Surrogate-model predictions

| formula | case | functional | remark | transition level above valence band (+1/0) [eV] |
|---|---|---|---|---|
| monoclinic HfO2 | Be replacing a Hf atom beside B in place of one Hf atom | ML-predicted HSE06 | shallow levels aren't counted | 0.72 |